Throughout this document, values are a machine-learned model's estimates of what the named functional would produce, not calculations or measurements. Some random noise has been added.

The energy of segregation (dopant at the optimal interface site minus dopant in the semiconductor) for an interstitial S atom at the buried interface of Ni3Si (Cu3Au type)-covered SiGe(001) (remark: an idealized interface), according to ML-r2SCAN, is -3.3 eV.
What does ML-HSE06 give for the pair binding energy (energy of the isolated neutral defects minus that of the neutral pair) of Bi occupying one O site paired with substitutional Y on the Hf site at nearest-neighbour distance in polar orthorhombic HfO2? 1.37 eV.
Using ML-r2SCAN, we find that the interface segregation energy for substitutional C on the Si site at the plane of contact between ScGe and SiGe(001) (remark: an idealized interface) is 0.00 eV.
As for a dopant-vacancy complex of composition Be4V in Ge with an interstitial Au atom attached, the interstitial binding energy (relative to the existing neutral cluster and a distant neutral interstitial, positive if bound) with ML-HSE06 comes out at 4.7 eV.
For the interface between Sn(100) and PdCoO2(01-12) (delafossite structure) containing O at a coverage of 1.17 ML (remark: this method has passed no lab check, and failed one on pairs that react), ML-r2SCAN+rVV10 gives the work of separation after relaxation as about 1.1 J/m2.
Result for the Cu(111)/TiO2-ended cubic perovskite-type SrTiO3(001) junction incorporating 1.1e15 H atoms per square centimetre (remark: not checked against measurements), ML-r2SCAN level, work of separation after relaxation: 0.50 J/m².
The short answer is that the ML-HSE06 neutral-state binding energy for a vacant W site adjacent to substitutional Ga on the W site in bulk 2H-WS2 is about 0.24 eV.
